Compound, Symmetry, System, Functional, Ionization potential [eV]
HfO₂ (hafnium oxide), "Pbca, orthorhombic", (021)-oriented surface, ML-r²SCAN, 7.0
Y3In2MoN7, Pm, (110) surface, ML-r²SCAN, 4.3